Estimates from a network trained on simulations for known or invented materials.

Compound & Symmetry & Theory & Intensity of the strongest IR band [km/mol] \\
\hline
SrGa2B2O7 & Cmcm & ML-r²SCAN & 2384 \\